Task: estimate the ML-r2SCAN+rVV10 result for Cu2CaGeSe4 [Pmn21] (temperature: 300).
Answer: direction-averaged phonon thermal conductivity of the isotopically pure crystal at room temperature from the Boltzmann transport equation with r2SCAN 1.29 W m-1 K-1

Task: estimate the ML-r2SCAN+rVV10 with HSE06 band edges result for HfSe2 monolayer contacted by HfSiS (remark: this method failed a lab check).
Answer: n-SBH 0.25 eV

Q: What does ML-HSE06, on the structure from r2SCAN give for LiLuS3 [P-421m]?
A: The ε_∞ (HSE06) is 5.81.

Task: estimate the ML-r2SCAN meta-GGA result for non-crystalline Y0.46Zr0.43Si0.11O1.77 (remark: a learned potential made the glass).
Answer: static dielectric constant 19.1

Q: What does ML-r2SCAN+rVV10 give for SrTaN2 [P21/m]?
A: The estimated bandgap energy is 0.00 eV.

Task: estimate the ML-r2SCAN meta-GGA result for Ta2Ni in contact with c-BN(110).
Answer: interfacial energy σ 3.65 J/m2

Q: What does ML-G0W0 with spin-orbit coupling give for Cd3BaO4 [P-43n]?
A: The estimated bandgap energy is 1.63 eV.

Q: What does ML-r2SCAN with HSE06's shift give for non-crystalline silicon boron lanthanum titanium oxynitride (B/(Si+B+La+Ti) = 0.08, La/(Si+B+La+Ti) = 0.07, Ti/(Si+B+La+Ti) = 0.07, N/(N+O) = 0.22) (remark: a learned potential made the glass; this method failed a lab check)?
A: The estimated band gap energy by the Tauc method is 4.17 eV.